{"compound": "P63/mmc Lu(0001) contact to P-6m2 GaSe(0001), coincidence cell 2", "method": "ML-r2SCAN+rVV10 with HSE06 band edges", "remark": "this method failed a lab check", "φBn [eV]": 1.24}
{"compound": "Cmcm YGe3(010) contact to Fm-3m MgO(100), coincidence cell 2", "method": "ML-r2SCAN+rVV10 with HSE06 band edges", "remark": "this method failed a lab check", "φBn [eV]": 1.88}
{"compound": "R-3m PdCoO2(0001) contact to Fm-3m LiF(100)", "method": "ML-r2SCAN+rVV10 with HSE06 band edges", "remark": "this method failed a lab check", "φBn [eV]": 4.91}
{"compound": "Pmmn TaNi3(010) on I-42m Cu2CdSnS4(001)", "method": "ML-r2SCAN+rVV10 with HSE06 band edges", "remark": "this method failed a lab check", "φBn [eV]": 0.34}
{"compound": "P-6m2 TaN(10-10) contact to R-3m MgCN2(01-12)", "method": "ML-r2SCAN+rVV10 with HSE06 band edges", "remark": "this method failed a lab check", "φBn [eV]": 3.50}
{"compound": "C2/m TaTe2(20-1) contact to F-43m SiGe(110)", "method": "ML-r2SCAN+rVV10 with HSE06 band edges", "remark": "this method failed a lab check", "φBn [eV]": 0.71}
{"compound": "Pm-3m YAg(110) contact to Cc Cu2SiSe3(010)", "method": "ML-r2SCAN+rVV10 with HSE06 band edges", "remark": "this method failed a lab check", "φBn [eV]": 0.37}
{"compound": "P-6m2 WN(0001) contact to P63/mmc BN(0001)", "method": "ML-r2SCAN+rVV10 with HSE06 band edges", "remark": "this method failed a lab check", "φBn [eV]": 2.97}
{"compound": "Pm-3m NiAl(110) contact to R-3m Bi2Se3(0001)", "method": "ML-r2SCAN+rVV10 with HSE06 band edges", "remark": "this method failed a lab check", "φBn [eV]": -0.77}
{"compound": "P42/mnm MoO2(101) on P63/mmc CaIn2P2(0001)", "method": "ML-r2SCAN+rVV10 with HSE06 band edges", "remark": "this method failed a lab check", "φBn [eV]": 1.04}
{"compound": "Pm-3m LuMg(100) contact to P-3m1 SrZn2As2(10-11)", "method": "ML-r2SCAN+rVV10 with HSE06 band edges", "remark": "this method failed a lab check", "φBn [eV]": 0.32}
{"compound": "C2/m CoGe(001) contact to Pnma LaScO3(001)", "method": "ML-r2SCAN+rVV10 with HSE06 band edges", "remark": "this method failed a lab check", "φBn [eV]": 2.55}